A fitted model's guesses

Calculations on LaLiZnAs2 (space group P3m1) with ML-r2SCAN shifted to the HSE06 gap yield an optical absorption edge at 1 μm⁻¹ (direct transitions only) of 1.61 eV.
With ML-DFT-r2SCAN, we obtain for La2Si3 (space group Cmcm) a reflectance at the dip of 40.5 %.
With ML-DFT-r2SCAN, we obtain for Cu2ZnSiS4 (space group P-4) a maximum effective transverse piezoelectric stress constant of a clamped thin film of 0.119 C m⁻².
Calculations on La4Si4O13 (space group R-3) (at 300 K) with ML-DFT-r2SCAN yield a cutoff frequency for 50% of the phonon heat transport of 46.8 cm^-1.
Calculations on Cr3Fe2Te4O15 (space group P-1) with ML-r2SCAN+U yield a largest local moment of 3.70 Bohr magnetons.
With ML-DFT-r2SCAN, we obtain for Sm3Hf4Zr4Sc (space group Imm2) a real part of the relative permittivity at 633 nm of -1.5.
Calculations on Al9Ge2O16(ScO3) (space group Cm) with ML-r2SCAN with spin–orbit coupling yield a r2SCAN gap with SOC of 4.37 eV.
With ML-r2SCAN with HSE06's shift, we obtain for amorphous Al0.57Zr0.25Hf0.14Y0.04OxNy (N/(N+O) = 0.46) (remark: a learned potential made the glass; this method failed a lab check) a n at 633 nm of 2.186.
Calculations on Al2Ni3IrW3 (space group Pmma) with ML-DFT-r2SCAN yield an elastic constant C44 of 141.9 GPa.
With ML-r2SCAN+rVV10, we obtain for Ba2Sr2YAs4 (space group P4mm) a reflectivity at 633 nm of 24.3 %.
With ML-DFT-HSE06, we obtain for Rb4AmF10 (space group C2/m) a predicted E_g (direct) of 2.57 eV.
With ML-r2SCAN+U, we obtain for LiYMo3O8 (space group P3m1) a width of the largest phonon bandgap of 25 cm^-1.